Estimated by a model fitted to DFT

Q: What does ML-HSE06 give for O on C's site next to Ti on C's site in 4H-SiC?
A: The reaction energy gain for O_C(0) + Ti_C(-1) → O_C–Ti_C(-1) is 1.41 eV.

Q: What does estimated HSE06 give for the nearest-neighbour configuration of the Ga interstitial and interstitial Li in wurtzite GaN (remark: shallow levels aren't counted)?
A: The energy of the +2/0 transition above the valence band top is 2.95 eV.